Surrogate-model predictions

We ran estimated HSE06 on a complex of F at an interstitial site and an Al-site vacancy (F<sub>i</sub>–V<sub>Al</sub>) in zinc-blende aluminium arsenide (remark: shallow levels aren't counted) and found that its (+/0) thermodynamic transition level above the valence band edge is 0.38 eV.
When a complex of a Sn dopant on a La site and a S dopant on an O site (SnLa–SO) in A-type lanthanum sesquioxide is calculated with surrogate HSE06, the pairing energy (S<sub>O</sub><sup>×</sup> + Sn<sub>La</sub>′′′ ⇌ (S<sub>O</sub>-Sn<sub>La</sub>)′′′, positive if bound) is 1.03 eV.
We ran ML-HSE06 on Be on Al's site next to Ge on Al's site in α-Al2O3 in R-3c and found that its pairing energy (E<sub>F</sub> at the VBM, positive if bound) is -0.49 eV.
When a complex of a Ga-site vacancy and a Be dopant on a Ga site (VGa–BeGa) in zinc-blende gallium monophosphide is calculated with ML-HSE06, the pairing energy (neutral pair from neutral constituents, positive if bound) is 0.8 eV.